# Properties predicted by machine learning for known or invented materials (not calculations)

We ran ML-hybrid DFT (HSE06) on interstitial K in KInTe2 (I-42d) (remark: further charges may be stable) and found that its transition level above valence band (0/-1) is 1.87 eV.

When a silicon vacancy defect in rhombohedral GeSi₇ (R3m) is calculated with ML-hybrid DFT (HSE06) (remark: further charges may be stable), the transition level above valence band (0/-1) is 0.59 eV.

We ran ML-r2SCAN with HSE06 band edges on an arsenic-on-sulfur substitution in defect-spinel Al₂S₃ (remark: further charges may be stable) and found that its transition level above valence band (0/-1) is 1.00 eV.

We ran ML-hybrid DFT (HSE06) on Sn vacancy in SnTiO4 (Cmmm) (remark: further charges may be stable) and found that its transition level above valence band (0/-1) is 1.20 eV.

When a nitrogen-on-selenium substitution in orthorhombic BaYCuSe₃ (Cmcm) is calculated with ML-hybrid DFT (HSE06) (remark: further charges may be stable), the transition level above valence band (0/-1) is 0.14 eV.

We ran ML-r2SCAN+rVV10 with HSE06 band edges on N on S's site in Ag2Al2Te3S (C2) (remark: further charges may be stable) and found that its transition level above valence band (0/-1) is 0.11 eV.

When a manganese-on-zirconium substitution in trigonal ZrSi₃O₈ (P3₂21) is calculated with ML-r2SCAN with HSE06 band edges (remark: further charges may be stable), the transition level above valence band (0/-1) is 2.90 eV.

When a carbon-on-oxygen substitution in orthorhombic MgAl₂O₄ (Cmcm) is calculated with ML-hybrid DFT (HSE06) (remark: further charges may be stable), the transition level above valence band (0/-1) is 3.00 eV.

When an arsenic-on-selenium substitution in tetragonal Cs₂PdSe₈ (I4₁/acd) is calculated with ML-DD-RSH-CAM (remark: further charges may be stable), the transition level above valence band (0/-1) is 1.38 eV.

When a tellurium-on-calcium substitution in orthorhombic KCaF₃ (Pnma) is calculated with ML-hybrid DFT (HSE06) (remark: further charges may be stable), the transition level above valence band (0/-1) is 7.02 eV.

When V on Cu's site in YCuO2 (P63/mmc) is calculated with ML-r2SCAN with HSE06 band edges (remark: further charges may be stable), the transition level above valence band (0/-1) is 2.90 eV.

When a phosphorus vacancy defect in monoclinic Zn₂Ge₂AsP₃ (C2) is calculated with ML-hybrid DFT (HSE06) (remark: further charges may be stable), the transition level above valence band (0/-1) is 0.74 eV.

When an aluminum-on-silicon substitution in monoclinic BaSi₂O₅ (C2/c) is calculated with ML-hybrid DFT (HSE06) (remark: further charges may be stable), the transition level above valence band (0/-1) is 1.31 eV.

We ran ML-hybrid DFT (HSE06) on a silicon-on-antimony substitution in trigonal Sr₃Al₃Ge₂SbO₁₄ (P321) (remark: further charges may be stable) and found that its transition level above valence band (0/-1) is 1.62 eV.

We ran ML-r2SCAN with HSE06 band edges on an aluminum-on-silicon substitution in kesterite Ag₂ZnSiS₄ (remark: further charges may be stable) and found that its transition level above valence band (0/-1) is 0.29 eV.

When Mg on Al's site in Al8BiP7 (F-43m) is calculated with ML-hybrid DFT (HSE06) (remark: further charges may be stable), the transition level above valence band (0/-1) is 0.29 eV.

When a potassium-on-barium substitution in barite (BaSO₄) is calculated with ML-DD-RSH-CAM (remark: further charges may be stable), the transition level above valence band (0/-1) is 2.15 eV.

When Ga on Si's site in SiS2 (Ibam) is calculated with ML-hybrid DFT (HSE06) (remark: further charges may be stable), the transition level above valence band (0/-1) is 0.81 eV.

When a sulfur vacancy defect in hexagonal Ta₃NbS₆ (P6₃22) is calculated with ML-hybrid DFT (HSE06) (remark: further charges may be stable), the transition level above valence band (0/-1) is 0.65 eV.

When a niobium-on-molybdenum substitution in hexagonal WMoS₄ (P6̄m2) is calculated with ML-r2SCAN+rVV10 with HSE06 band edges (remark: further charges may be stable), the transition level above valence band (0/-1) is 0.08 eV.

When Ba vacancy in Ba4SnTi2O10 (Cmce) is calculated with ML-DD-RSH-CAM (remark: further charges may be stable), the transition level above valence band (0/-1) is 1.68 eV.

When a nitrogen-on-oxygen substitution in orthorhombic Mg₂GeO₄ (Imma) is calculated with ML-hybrid DFT (HSE06) (remark: further charges may be stable), the transition level above valence band (0/-1) is 2.56 eV.

When an yttrium vacancy defect in monoclinic CsYSiS₄ (P2₁) is calculated with ML-hybrid DFT (HSE06) (remark: further charges may be stable), the transition level above valence band (0/-1) is 1.22 eV.

We ran ML-r2SCAN with HSE06 band edges on Ni on Al's site in Al3O3N (R-3m) (remark: further charges may be stable) and found that its transition level above valence band (0/-1) is 2.07 eV.

We ran ML-hybrid DFT (HSE06) on Au vacancy in Ca4AgAuO6 (Cmcm) (remark: further charges may be stable) and found that its transition level above valence band (0/-1) is 0.92 eV.

When germanium on the oxygen site in monoclinic CuGeO₃ (P2₁/c) is calculated with ML-r2SCAN with HSE06 band edges (remark: further charges may be stable), the transition level above valence band (0/-1) is 2.53 eV.

We ran ML-r2SCAN with HSE06 band edges on a nitrogen-on-oxygen substitution in rhombohedral Y₆SeO₁₂ (R3̄) (remark: further charges may be stable) and found that its transition level above valence band (0/-1) is 2.09 eV.

We ran ML-r2SCAN+rVV10 with HSE06 band edges on Co on Ge's site in Ag2HgGeSe4 (I-42m) (remark: further charges may be stable) and found that its transition level above valence band (0/-1) is 0.29 eV.

We ran ML-hybrid DFT (HSE06) on a barium-on-potassium substitution in monoclinic K₃BAs₂ (C2/c) (remark: further charges may be stable) and found that its transition level above valence band (0/-1) is 2.06 eV.

When an oxygen-on-fluorine substitution in tetragonal SnF₄ (I4/mmm) is calculated with ML-DD-RSH-CAM (remark: further charges may be stable), the transition level above valence band (0/-1) is 6.38 eV.

We ran ML-DD-RSH-CAM on a nitrogen vacancy defect in monoclinic Mg₂VN₃ (C2/c) (remark: further charges may be stable) and found that its transition level above valence band (0/-1) is 1.77 eV.

When an aluminum-on-tin substitution in tetragonal SnGeO₄ (I4₁md) is calculated with ML-r2SCAN with HSE06 band edges (remark: further charges may be stable), the transition level above valence band (0/-1) is 0.92 eV.